# Values estimated by a neural network for materials that may not exist

Calculations on the Fe$_3$Si–GaN(000$\bar{1}$) interface with ML-r2SCAN with HSE06 band edges (remark: this method failed a lab check) yield an electron injection barrier of 0.50 eV.